Predictions of a model fitted to DFT for possibly hypothetical materials

Na2Pt3S4 (space group No. 69), temp. 300 K by ML-DFT (r2SCAN) -> heat capacity weighted anharmonic linewidth percent of frequency 2.82
CaRhSi3 (space group No. 107) by ML-DFT (r2SCAN) -> resistivity times mean free path along worst axis 17.4 ×10⁻¹⁶ Ω m²
trigonal Ta2C (10-10) on a monoclinic Bi2Se3O10 (110) substrate by ML-r2SCAN+rVV10 -> interface dipole -0.84 eV
Hf3Ru2Ni (space group No. 123) by ML-DFT (r2SCAN) -> elastic constant (C13) 126 GPa
Cs2PaW3O12 (space group No. 166) by ML-DFT (r2SCAN) -> reflectance (450 nm) 16.3 %
Os (0001)/Y2SiO5 (−111) interface by ML-r2SCAN+rVV10 (remark: this method failed a lab check) -> contact angle 131 degrees
Ba2MnZrSe5 (space group No. 36) by ML-r2SCAN+rVV10 -> Poisson ratio 0.276
Y24Ge3SbAs12S8 (space group No. 12) by ML-DFT (r2SCAN) -> interband ε2 (1.25 eV) 3.42
Sr3La2CeCu3 (space group Cmcm) by ML-DFT (r2SCAN) -> elastic constant (C66) 13.3 GPa
BaCaMg2O5 (space group P4/mmm) by ML-r2SCAN+U and HSE06 -> reflectance below the gap 0.088
Ca35Ga14CoPt14 (space group Ibca) by ML-DFT (r2SCAN) -> volume 24.8 Å³/atom
ZrNb10Ga3Ge7 (space group Cmcm) by ML-DFT (r2SCAN) -> interband ε2 (1.25 eV) 30.6
Li4Sn3S8 (space group No. 12) by ML-DFT (r2SCAN) -> Young's modulus 68 GPa
CaTi2O5 (space group No. 63) by ML-DFT (r2SCAN) -> distance to the next conduction band 0.06 eV
Na2TmGaPt11 (space group No. 123) by ML-DFT (r2SCAN) -> daylight through a 10 nm film 16.2 %
Ta3GeB2RuRh (space group No. 194) by ML-DFT (r2SCAN) -> interband ε2 (0.75 eV) 47.8